Surrogate-model predictions

ML-predicted HSE06 run on crystalline InGaZnO4, with Ga and Zn ordered in rows, beryllium at a zinc site next to substitutional hafnium on the indium sublattice finished: energy lowering upon pairing, Be_Zn(+1) + Hf_In(+1) → Be_Zn–Hf_In(+2) = -0.16 eV
ML-predicted HSE06 run on sinoite (Si2N2O), nearest-neighbor pair of a Cu interstitial and N in place of one O atom finished: binding energy (positive if they attract) (Fermi level at mid-gap) = 1.61 eV
ML-predicted r2SCAN run on BAs [F-43m], Sb_B + V_B complex, q = +1, zinc-blende finished: migration energy = 4.33 eV
ML-r2SCAN run on zinc-blende ZnTe, +2 state of mobile interstitial S finished: migration barrier = 0.74 eV
ML-predicted HSE06 run on SiGe, ordered as zinc blende (the real alloy is random), nearest-neighbour configuration of the S_Ge substitutional defect and an interstitial Ge atom (remark: shallow levels aren't counted) finished: transition level below conduction band (+2/+1) = 0.95 eV
ML-estimated HSE06 run on bixbyite Y2O3, Te_O-N_i complex finished: charge-conserving binding energy for Te_O(0) + N_i(+2) → Te_O–N_i(+2) = 0.93 eV
ML-predicted HSE06 run on zircon-type ZrSiO4, substitutional C on the Zr site next to a vacant Si site finished: neutral binding energy = 1.41 eV
ML-predicted HSE06 run on α-Al2O3, F_i interstitial beside Sr substituting for Al (remark: shallow levels aren't counted) finished: ε(-1/-2) measured down from the conduction band edge = 5.64 eV
ML-HSE06 run on wurtzite BeO, Zn on Be's site next to interstitial Be finished: binding energy (positive if they attract) (Fermi level at mid-gap) = 0.33 eV
ML-predicted r2SCAN run on Ge [Fd-3m], hafnium hopping via vacancies, diamond-cubic, on Ge's site, paired with a vacancy of Ge, charge 0 finished: rate-limiting migration barrier = 1.82 eV
ML-predicted HSE06 run on hexagonal La2O3, single N atom replacing O adjacent to substitutional Ta on the La site (remark: shallow levels aren't counted) finished: energy of the -1/-2 transition below the conduction band bottom = 0.14 eV
surrogate HSE06 run on polar orthorhombic HfO2, first-neighbour pair formed by Ba substituting for Hf and the Al_Hf substitutional defect finished: binding energy of the 0 complex = 1.67 eV
ML-predicted HSE06 run on wurtzite ZnO, substitutional F on the O site immediately neighbouring La on the Zn sublattice finished: complex binding energy, F_O(+1) + La_Zn(+1) + 2 e⁻ → F_O–La_Zn(0) = -0.38 eV
surrogate HSE06 run on monoclinic ZrO2, As_O-Na_i complex finished: binding energy for all-neutral constituents = 3.2 eV
surrogate HSE06 run on wurtzite AlN [P63mc], complex of Te replacing a N atom and Zr substituting for Al finished: fixed-charge binding energy (q = +3) = -0.68 eV
surrogate HSE06 run on α-quartz SiO2, complex of Be at a Si site and an extra, interstitial H atom finished: binding energy for E_F pinned at the conduction band's bottom = -1.35 eV
ML-estimated r2SCAN run on CdTe [F-43m], F hopping via vacancies, zinc-blende, on Te's site, paired with a vacancy of Te, charge +3 finished: migration barrier = 1.14 eV
ML-predicted HSE06 run on 4H-SiC [P63mc], cobalt atom at an interstitial site next to an extra, interstitial iron atom finished: fixed-charge binding energy (q = +3) = -0.5 eV
ML-estimated HSE06 run on bixbyite In2O3, 1NN complex of substitutional Nb on the In site with the K_In substitutional defect (remark: shallow levels aren't counted) finished: thermodynamic charge transition level (+2/+1) from the valence band = 0.29 eV
surrogate r2SCAN run on orthorhombic YF3, Ni(i)^+1 finished: migration barrier = 1.19 eV
surrogate r2SCAN run on SnO [P4/nmm], I migration by the interstitial mechanism, tetragonal, charge -1 finished: diffusion barrier = 0.44 eV
surrogate HSE06 run on 2H-MoS2 [P63/mmc], first-neighbour pair formed by one Nb atom in place of a host Mo atom and an extra Cl atom between lattice sites finished: binding energy (positive if they attract) (between neutral defects) = 1.62 eV
estimated r2SCAN run on rhombohedral LiTaO3, Al interstitial in the +1 charge state finished: migration barrier = 1.59 eV
ML-predicted HSE06 run on MgO [Fm-3m], Hf on Mg's site next to In on Mg's site finished: binding energy (positive if they attract) (between neutral defects) = 0.51 eV
estimated HSE06 run on wurtzite GaN [P63mc], Li occupying one Ga site next to a single Y atom replacing Ga (remark: shallow levels aren't counted) finished: transition level above valence band (+1/0) = 0.11 eV
ML-predicted HSE06 run on bulk 2H-WSe2, nearest-neighbor pair of a V_W vacancy and Ti at a W site (remark: shallow levels aren't counted) finished: 0/-1 thermodynamic level (from VBM) = 0.2 eV
surrogate HSE06 run on zinc-blende InP [F-43m], complex of Na substituting for In and Sn in place of one In atom (remark: shallow levels aren't counted) finished: transition level above valence band (0/-1) = 0.15 eV
ML-HSE06 run on cuprite Cu2O, N_O-Nb_Cu complex (remark: shallow levels aren't counted) finished: transition level above valence band (+1/0) = 1.8 eV
ML-estimated HSE06 run on silicon, Na_i-Si_i complex (remark: shallow levels aren't counted) finished: transition level above valence band (0/-1) = 0.93 eV
estimated r2SCAN run on TaN [P-6m2], vacancy-mediated sulfur diffusion, WC-type, on Ta's site, paired with a vacancy of Ta finished: rate-limiting migration barrier = 4.12 eV
ML-predicted HSE06 run on rhombohedral YOF, Mn_Y + V_Y complex in the -4 charge state finished: diffusion barrier = 2.66 eV
ML-estimated HSE06 run on anatase TiO2, interstitial Mo atom carrying total charge +6 finished: rate-limiting migration barrier = 2.31 eV